Properties predicted by machine learning for known or invented materials (not calculations):

1. YIr2 on BeTe(001): ML-DFT (r2SCAN) interface energy 0.4 J/m²
2. Sn7TiO16 (space group Immm), neutral missing Ti atom, Ti-rich: ML-DFT (r2SCAN) formation energy 16.3 eV
3. Zr6Ti9Mn16Fe24Si5 (space group P42/mcm): ML-DFT (r2SCAN) plasma frequency 1.9 eV
4. HfTaSe3 (space group Cmcm): ML-DFT (r2SCAN) plasma frequency 2.3 eV